{"formula": "silver gallate", "sg": "R-3m", "case": "(01-12) surface plane", "xc": "ML-RPBE", "E_ads(N) from RPBE [eV]": 3.48}